{"compound": "Sr2Ni7F18", "space_group": "P-1", "system": "at 300 K", "method": "ML-r²SCAN+U", "isochoric heat capacity [MJ/(m³ K)]": 3.00}
{"compound": "Ba3Ca3As4P2", "space_group": "P-62m", "system": "temp. 300 K", "method": "ML-r²SCAN+rVV10", "isochoric heat capacity [MJ/(m³ K)]": 1.31}